Properties predicted by machine learning.

With ML-r²SCAN, we obtain for LaHgCd2 (space group Cmcm) an estimated bandgap energy of 0.00 eV. Calculations on La6Ce2Sn3O14 (space group P-3m1) with ML-GGA-PBEsol yield an estimated bandgap energy of 0.00 eV.